Surrogate-model predictions

Within ML-predicted r²SCAN+rVV10, Cmcm Ta3N5(001) on Fd-3m ZnGa2O4(111) is found to have an interface separation energy of 2.71 J m-2.
Within ML-predicted r²SCAN+rVV10, the post-perovskite CaPtO3 (011)/cubic SrS (100) interface is found to have an interface separation energy of 1.29 J m-2.